| formula | symmetry | functional | remark | result |
|---|---|---|---|---|
| monoclinic CdTi(PO₄)₂ | C2/c, No. 15 | ML-DFT (r2SCAN) | - | hole mass 3.3 m_e |
| tetragonal ScCrO₄ | I4₁/amd, No. 141 | ML-r2SCAN+U | - | mean electron mass 2.32 m_e |
| monoclinic FrRh₅S₈ | C2/m, No. 12 | ML-DFT (r2SCAN) | - | electronic permittivity by r2SCAN 14.8 |
| BL CaPSe₃ | - | ML-r2SCAN+rVV10 | this method failed a lab check | work of separation 0.215 J/m² |